Calculated results with some random noise added

Within approximate HSE06, P on the C sublattice immediately neighbouring Si on the C sublattice in 4H-SiC is found to have a binding energy of the neutral pair of -0.13 eV.

Ge substituting for Ga with C substituting for N as its nearest neighbour in wurtzite GaN (P63mc) was studied in approximate HSE06, where its binding energy of the pair in charge state +1 equals 0.2 eV.

Within approximate HSE06, a single Sn atom replacing Hf and Ti on the Hf sublattice on neighbouring sites in monoclinic HfO2 (P21/c) is found to have a binding energy (positive if they attract) (Sn_Hf(0) + Ti_Hf(+1) → Sn_Hf–Ti_Hf(+1)) of 0.26 eV.

Within approximate HSE06, interstitial Pd diffusion in Al2O3 (C2/m) (θ-phase, charge 0) is found to have a migration energy (along [0 1 0]) of 0.32 eV.